Machine-learned estimates follow: all values approximate what the named method would give, and none is a calculation or measurement. Some random noise has been added.

For an interface between Y (hcp) and Si(111) containing substitutional Ga on the Si site (remark: an idealized interface), the energy of segregation (dopant at the optimal interface site minus dopant in the semiconductor) at the estimated DFT-r2SCAN level of theory is -1.4 eV.
Within the estimated DFT-HSE06 approximation, the association energy for neutral pair from neutral constituents (isolated defects minus complex) for the Hᵢ-Al_Ca associate in fluorite calcium fluoride takes the value 1.36 eV.
Estimated r²SCAN+rVV10 puts the interfacial work of separation (both surfaces relaxed, impurity retained by the one that binds it more strongly) for the Os(0001)/C-terminated WC(0001) (tungsten carbide structure) junction incorporating 9.1 atoms/nm² of P (remark: this method has passed no lab check, and failed one on pairs that react) at 2.72 J/m².
The estimated r²SCAN+rVV10 result for the relaxed work of separation of the Ni(001)/VC(001) (rock salt structure) stack with C at a dose of 1.3e15 cm^-2 between the layers (remark: this method has passed no lab check, and failed one on pairs that react) is 2.2 J/m².
If you need the association energy (positive means attraction) for neutral pair from neutral constituents for a Mn–Nb defect pair (Mn_Sn–Nb_i) in α-OSn (P4/nmm, No. 129), estimated DFT-HSE06 gives 1.6 eV.
Entry for a layer of Ru(0001) on a substrate of La₂SiO₅(1̄01) (X1 oxyorthosilicate structure) with 5.5e14 Cl atoms per square centimetre sandwiched between them (remark: not checked against measurements): estimated DFT-r2SCAN work of separation after relaxation = 0.2 J/m².
The predicted interface segregation energy (referenced to the dopant inside the semiconductor, negative if the best interface site attracts it) for ZrCu₅ (relaxed from COD 1524372) on Si(111) with interstitial Cr at the interface (remark: an idealized interface), using estimated DFT-r2SCAN, is -1.5 eV.
Q: What is the estimated DFT-HSE06 pair binding energy (energy cost of separating the pair) for neutral defects for interstitial Ag next to interstitial Mn in diamond-cubic Ge (Fd-3m)? A: 0.4 eV.
The value we adopt for the estimated DFT-HSE06 sequential binding energy (energy with which the preformed neutral cluster holds one further neutral interstitial) of a single C interstitial trapped by the vacancy-centred P3V cluster in diamond cubic Si (Fd-3m) is about 2.45 eV.
